Surrogate-model predictions

At the surrogate HSE06 level, the Be_Al substitutional defect in the first coordination shell of a single H interstitial in alpha-Al2O3 (space group R-3c) (remark: shallow levels aren't counted) shows a ε(0/-2) − E_V of 6.25 eV.